ML-r²SCAN+rVV10 gives non-crystalline Mg–Hf–Zr–O (15.4 at.% Mg, 12.3 at.% Hf, 10.8 at.% Zr and 61.5 at.% O) (remark: a learned potential made the glass) a density of 6.26 g/cm³.
ML-r²SCAN+rVV10 predicts that non-crystalline GeSbTeSe (atomic ratio Ge:Sb:Te:Se = 51:7:19:23) (remark: a learned potential made the glass) has a density of 5.22 g/cm³.
ML-r2SCAN gives a-FeZrSi (atomic ratio Fe:Zr:Si = 58:33:9) (remark: a learned potential made the glass) a density of 6.97 g/cm³.
ML-r²SCAN+rVV10 predicts that amorphous As55S45 (remark: a learned potential made the glass) has a density of 3.49 g/cm³.